Machine-learning estimates, not calculations

Q: What does estimated r²SCAN+rVV10 give for tetragonal NbPd3(001) deposited on rhombohedral RbLaO2(0001) (remark: this method failed a lab check: work of separation)?
A: The work of separation is 0.6 J/m^2.

Q: What does estimated r²SCAN+rVV10 give for hexagonal Ta2AlC(0001) deposited on hexagonal AuSn(10-11)?
A: The work of separation is 3.29 J/m^2.

Q: What does estimated r²SCAN+rVV10 give for the Mo-terminated MoB2(0001) (rhombohedral MoB2 structure)–Ga(010) interface (remark: this method has passed no lab check, and failed one on pairs that react)?
A: The work of separation is 3.82 J/m^2.

Task: estimate the estimated r²SCAN+rVV10 result for the Ta-terminated TaB2(0001) (aluminium diboride structure)–Pt3Sn(111) interface (remark: this method has passed no lab check, and failed one on pairs that react).
Answer: work of separation 4.72 J/m^2

Task: estimate the estimated r²SCAN+rVV10 result for cubic BaSnO3(110) deposited on orthorhombic Pb2OClF(010).
Answer: work of separation 0.96 J/m^2

Task: estimate the estimated r²SCAN+rVV10 result for P213 PtAl(111) on P63mc InN(10-10) (remark: this method failed a lab check: work of separation).
Answer: work of separation 2.81 J/m^2

Task: estimate the estimated r²SCAN+rVV10 result for cubic LaRu2(100) deposited on hexagonal LaGa2(10-12).
Answer: work of separation 2.62 J/m^2

Task: estimate the estimated r²SCAN+rVV10 result for the OsO2(110) (rutile structure)–Pb(001) interface (remark: this method has passed no lab check, and failed one on pairs that react).
Answer: work of separation 1.36 J/m^2

Task: estimate the estimated r²SCAN+rVV10 result for Immm V3B4(110) on Fm-3m ThP(100).
Answer: work of separation 2.42 J/m^2

Q: What does estimated r²SCAN+rVV10 give for fcc Ag(111) deposited on tetragonal Ta2Se(001)?
A: The work of separation is 0.81 J/m^2.

Q: What does estimated r²SCAN+rVV10 give for orthorhombic RuB2(100) deposited on rhombohedral Ba3W2O9(01-12) (remark: this method failed a lab check: work of separation)?
A: The work of separation is 0.91 J/m^2.

Q: What does estimated r²SCAN+rVV10 give for B2 VTc(100) deposited on cubic YPo(100)?
A: The work of separation is 2.32 J/m^2.

Task: estimate the estimated r²SCAN+rVV10 result for tetragonal PaAs2(001) deposited on monoclinic HfTe3(001).
Answer: work of separation 0.71 J/m^2

Q: What does estimated r²SCAN+rVV10 give for Cu3Au(111) on MoSi-ended Mo3Si(001) (A15 structure) (remark: this method has passed no lab check, and failed one on pairs that react)?
A: The work of separation is 3.47 J/m^2.

Task: estimate the estimated r²SCAN+rVV10 result for fcc Pt(111) deposited on palmierite-type Ba3V2O8(0001) (remark: this method failed a lab check: work of separation).
Answer: work of separation 0.58 J/m^2

Task: estimate the estimated r²SCAN+rVV10 result for cubic ErSb(100) deposited on hexagonal Hf(10-10).
Answer: work of separation 2.22 J/m^2